ScMgRh4Ga2 in P4/mmm
functional: ML-r2SCAN meta-GGA
energy of formation: -0.89 eV per atom

CrCoRuGe in F-43m
functional: ML-r2SCAN meta-GGA
energy of formation: -0.12 eV per atom

Th2Zn3DyAl4 in P-4m2
functional: ML-r2SCAN meta-GGA
energy of formation: -0.44 eV per atom

BiIn7As2Te6 in P3m1
functional: ML-HSE06 hybrid DFT
energy of formation: -0.38 eV per atom